Estimated by a model fitted to DFT

ML-estimated HSE06 run on wurtzite beryllia (P63mc, no. 186), pair made of substitutional copper on the beryllium site and substitutional lanthanum on the beryllium site (CuBe–LaBe) finished: binding energy (positive if they attract) (Cu_Be(+1) + La_Be(+1) → Cu_Be–La_Be(+2)) = 0.06 eV
ML-HSE06 run on zinc blende ZnTe, pair made of substitutional carbon on the tellurium site and substitutional scandium on the zinc site (CTe–ScZn) finished: binding energy (positive if they attract) (C_Te(-2) + Sc_Zn(+1) → C_Te–Sc_Zn(-1)) = 1.01 eV
ML-estimated HSE06 run on 2H-molybdenum disulphide (P63/mmc, no. 194), pair made of substitutional phosphorus on the molybdenum site and substitutional antimony on the molybdenum site (PMo–SbMo) finished: binding energy (positive if they attract) (P_Mo(0) + Sb_Mo(-1) + h⁺ → P_Mo–Sb_Mo(0)) = 0.28 eV
ML-HSE06 run on 3C-silicon carbide (F-43m, no. 216), pair made of substitutional boron on the carbon site and an interstitial nitrogen atom (B_C–N_i) finished: binding energy (positive if they attract) (B_C(0) + N_i(+1) → B_C–N_i(+1)) = 2.41 eV
ML-estimated HSE06 run on rutile stannic oxide (P42/mnm, no. 136), pair made of substitutional calcium on the tin site and substitutional antimony on the tin site (CaSn–SbSn) finished: binding energy (positive if they attract) (Ca_Sn(0) + Sb_Sn(+1) → Ca_Sn–Sb_Sn(+1)) = 0.34 eV
ML-HSE06 run on diamond cubic silicon, pair made of an interstitial chromium atom and an interstitial nickel atom (Cr_i–Ni_i) finished: binding energy (positive if they attract) (Fermi level at the conduction band's bottom) = 0.3 eV
ML-HSE06 run on zinc-blende GaAs (F-43m), Si on Ga's site next to Ta on Ga's site finished: binding energy (positive if they attract) (Fermi level at the conduction band's bottom) = 0.09 eV
ML-predicted HSE06 run on wurtzite gallium(III) nitride (P63mc, no. 186), pair made of substitutional carbon on the nitrogen site and substitutional silicon on the nitrogen site (CN–SiN) finished: binding energy (positive if they attract) (Fermi level at mid-gap) = 0.69 eV